calcium tellurate (space group P2$_1$/c, monoclinic) / ML-DFT (r2SCAN) / strongest infrared line's intensity: 549 km/mol